{"compound": "triclinic Np3Ta4V29Mo2", "space_group": "P-1", "method": "ML-DFT (r2SCAN)", "worst-axis resistivity scaling figure of merit ρ_0 × λ [×10⁻¹⁶ Ω m²]": 26.5}
{"compound": "Ta4SbSe", "space_group": "Cmmm", "method": "ML-DFT (r2SCAN)", "worst-axis resistivity scaling figure of merit ρ_0 × λ [×10⁻¹⁶ Ω m²]": 33.3}
{"compound": "monoclinic Ba3Eu2Ga2", "space_group": "C2/m", "method": "ML-DFT (r2SCAN)", "worst-axis resistivity scaling figure of merit ρ_0 × λ [×10⁻¹⁶ Ω m²]": 105}
{"compound": "tetragonal Rh4Au3Si", "space_group": "P4/mmm", "method": "ML-DFT (r2SCAN)", "worst-axis resistivity scaling figure of merit ρ_0 × λ [×10⁻¹⁶ Ω m²]": 15.1}
{"compound": "tetragonal CaCuSb2", "space_group": "P4/nmm", "method": "ML-DFT (r2SCAN)", "worst-axis resistivity scaling figure of merit ρ_0 × λ [×10⁻¹⁶ Ω m²]": 49.6}
{"compound": "tetragonal BaRuInP", "space_group": "P4/nmm", "method": "ML-r2SCAN+rVV10", "worst-axis resistivity scaling figure of merit ρ_0 × λ [×10⁻¹⁶ Ω m²]": 135}
{"compound": "orthorhombic Mn4HfMo3", "space_group": "Pmmm", "method": "ML-DFT (r2SCAN)", "worst-axis resistivity scaling figure of merit ρ_0 × λ [×10⁻¹⁶ Ω m²]": 22.4}
{"compound": "Y2CuRhGa4", "space_group": "Amm2", "method": "ML-DFT (r2SCAN)", "worst-axis resistivity scaling figure of merit ρ_0 × λ [×10⁻¹⁶ Ω m²]": 28.4}
{"compound": "triclinic Mn2Se3", "space_group": "P-1", "method": "ML-DFT (r2SCAN)", "worst-axis resistivity scaling figure of merit ρ_0 × λ [×10⁻¹⁶ Ω m²]": 87}
{"compound": "tetragonal Ni2Pd2Ge", "space_group": "I-4", "method": "ML-DFT (r2SCAN)", "worst-axis resistivity scaling figure of merit ρ_0 × λ [×10⁻¹⁶ Ω m²]": 13.9}
{"compound": "monoclinic La6Co2Sn", "space_group": "C2/m", "method": "ML-DFT (r2SCAN)", "worst-axis resistivity scaling figure of merit ρ_0 × λ [×10⁻¹⁶ Ω m²]": 35.8}
{"compound": "LuNbGe", "space_group": "P4/nmm", "method": "ML-DFT (r2SCAN)", "worst-axis resistivity scaling figure of merit ρ_0 × λ [×10⁻¹⁶ Ω m²]": 41.1}
{"compound": "orthorhombic Ca2Mg5Pt5", "space_group": "Pmmm", "method": "ML-DFT (r2SCAN)", "worst-axis resistivity scaling figure of merit ρ_0 × λ [×10⁻¹⁶ Ω m²]": 23.8}
{"compound": "Cu11Ag11Hg2Ru8", "space_group": "P2/m", "method": "ML-DFT (r2SCAN)", "worst-axis resistivity scaling figure of merit ρ_0 × λ [×10⁻¹⁶ Ω m²]": 31.7}
{"compound": "tetragonal NaPdSi", "space_group": "P4/nmm", "method": "ML-DFT (r2SCAN)", "worst-axis resistivity scaling figure of merit ρ_0 × λ [×10⁻¹⁶ Ω m²]": 35.3}
{"compound": "monoclinic CoSn4O8", "space_group": "C2/m", "method": "ML-DFT (r2SCAN)", "worst-axis resistivity scaling figure of merit ρ_0 × λ [×10⁻¹⁶ Ω m²]": 123}
{"compound": "tetragonal Cs8Bi", "space_group": "I4/mmm", "method": "ML-DFT (r2SCAN)", "worst-axis resistivity scaling figure of merit ρ_0 × λ [×10⁻¹⁶ Ω m²]": 66}
{"compound": "Fe2Sb3As", "space_group": "Pm", "method": "ML-DFT (r2SCAN)", "worst-axis resistivity scaling figure of merit ρ_0 × λ [×10⁻¹⁶ Ω m²]": 97}
{"compound": "triclinic Sc8CdSiB3", "space_group": "P1", "method": "ML-DFT (r2SCAN)", "worst-axis resistivity scaling figure of merit ρ_0 × λ [×10⁻¹⁶ Ω m²]": 62}
{"compound": "monoclinic Ti5Co4Ga", "space_group": "P21", "method": "ML-DFT (r2SCAN)", "worst-axis resistivity scaling figure of merit ρ_0 × λ [×10⁻¹⁶ Ω m²]": 36.7}
{"compound": "orthorhombic RbSrYbZnS4", "space_group": "Pmma", "method": "ML-DFT (r2SCAN)", "worst-axis resistivity scaling figure of merit ρ_0 × λ [×10⁻¹⁶ Ω m²]": 766}
{"compound": "tetragonal La2NiPdC", "space_group": "P4/mmm", "method": "ML-DFT (r2SCAN)", "worst-axis resistivity scaling figure of merit ρ_0 × λ [×10⁻¹⁶ Ω m²]": 21.7}
{"compound": "tetragonal AgSb2O4", "space_group": "I-4", "method": "ML-r2SCAN+rVV10", "worst-axis resistivity scaling figure of merit ρ_0 × λ [×10⁻¹⁶ Ω m²]": 196}
{"compound": "Ba2La2Rh3", "space_group": "R-3m", "method": "ML-DFT (r2SCAN)", "worst-axis resistivity scaling figure of merit ρ_0 × λ [×10⁻¹⁶ Ω m²]": 31.6}
{"compound": "Cu3V2Mo", "space_group": "Imma", "method": "ML-DFT (r2SCAN)", "worst-axis resistivity scaling figure of merit ρ_0 × λ [×10⁻¹⁶ Ω m²]": 19.3}
{"compound": "rhombohedral Mo2InSe", "space_group": "R-3m", "method": "ML-DFT (r2SCAN)", "worst-axis resistivity scaling figure of merit ρ_0 × λ [×10⁻¹⁶ Ω m²]": 37.3}
{"compound": "rhombohedral La2Cu3Zn", "space_group": "R-3m", "method": "ML-DFT (r2SCAN)", "worst-axis resistivity scaling figure of merit ρ_0 × λ [×10⁻¹⁶ Ω m²]": 14.7}
{"compound": "monoclinic Sr2Pd2Ge", "space_group": "C2/c", "method": "ML-r2SCAN+rVV10", "worst-axis resistivity scaling figure of merit ρ_0 × λ [×10⁻¹⁶ Ω m²]": 44.1}
{"compound": "monoclinic Mg4PdCu", "space_group": "Cm", "method": "ML-DFT (r2SCAN)", "worst-axis resistivity scaling figure of merit ρ_0 × λ [×10⁻¹⁶ Ω m²]": 14.3}
{"compound": "rhombohedral Lu2Fe17C3", "space_group": "R-3m", "method": "ML-DFT (r2SCAN)", "worst-axis resistivity scaling figure of merit ρ_0 × λ [×10⁻¹⁶ Ω m²]": 26.2}
{"compound": "tetragonal ScTiCu4", "space_group": "P4/mmm", "method": "ML-DFT (r2SCAN)", "worst-axis resistivity scaling figure of merit ρ_0 × λ [×10⁻¹⁶ Ω m²]": 59}
{"compound": "tetragonal Ca2LuNi2Ge6Rh", "space_group": "P42/mmc", "method": "ML-DFT (r2SCAN)", "worst-axis resistivity scaling figure of merit ρ_0 × λ [×10⁻¹⁶ Ω m²]": 46.2}